Estimates only: a machine-learned model predicted what each named method would give, and no value below is a calculation or measurement. Some random noise has been added.

For Cr at an interstitial site adjacent to a Be atom occupying a Si lattice site (Cr(i)–Be(Si)) in 3C-SiC, the binding energy Eb (positive means attraction) for neutral defects expected from estimated DFT-HSE06 is 4.90 eV.
Within estimated DFT-r2SCAN, the relaxed work of separation (cost per unit area of detaching the film, with the impurity on the more favourable face) for the TiN (001)-on-B-terminated Ta2B (001) (CuAl2 type) interface carrying 9.7 boron atoms per square nanometre (remark: not checked against measurements) comes to 2.68 J m⁻².
In the case of the Se_Si substitutional defect at the Si (001) face beneath a layer of ScGe (remark: an idealized interface), the interface segregation energy from estimated DFT-r2SCAN is about -3.91 eV.
Density functional theory with estimated DFT-HSE06 puts the sequential binding energy (energy with which the preformed neutral cluster holds one further neutral interstitial) for the defect in Si made by adding an interstitial sulfur atom to a cluster of one Sn substituted next to a vacancy at about 4.5 eV.
With the estimated r2SCAN+rVV10 functional, the relaxed film-substrate work of separation for the interface between Pb (111) and Zr-terminated Zr2SnC (0001) (211 MAX type) containing an amount of chlorine equivalent to 0.43 ML (remark: this method has passed no lab check, and failed one on pairs that react) works out to about 1.24 J m⁻².
The capture energy (drop in energy on adding one neutral interstitial to the neutral cluster) for a vacant site bordered by one Se in substitutional positions in diamond-cubic germanium (#227) after capturing one copper atom in an interstitial position, according to estimated DFT-HSE06, is 3.5 eV.
Estimated DFT-HSE06 binding energy for neutral pair from neutral constituents (positive = bound) for the Fe_Zr-O_i complex in baddeleyite (ZrO2): 0.9 eV.
Estimated r2SCAN+rVV10 predicts the work of separation after relaxation for the Au (001)-on-B-terminated NbB2 (0001) (aluminium diboride type) interface carrying sulfur impurities at 1.0e15 cm⁻² (remark: this method has passed no lab check, and failed one on pairs that react) to be 0.78 J m⁻².
The value we adopt for the estimated DFT-r2SCAN segregation energy of one arsenic atom in place of a host Ge atom at the Ni2Ge (Co2Si type)/Ge (110) interface (remark: an idealized interface) is about -1.3 eV.
System: the Co (0001)/TiO2 (100) (rutile structure) boundary decorated with chlorine at 8.6 atoms per nm² (remark: this method failed a lab check: a work of adhesion's change between two substrates); functional: estimated r2SCAN+rVV10; relaxed interfacial work of separation: about 0.6 J m⁻².
The entry for Ag on Ge's site next to Se on Si's site in zinc-blende SiGe (F-43m, an ordered alloy) records the estimated DFT-HSE06 binding energy (positive if they attract) (between neutral defects) as 2.42 eV.
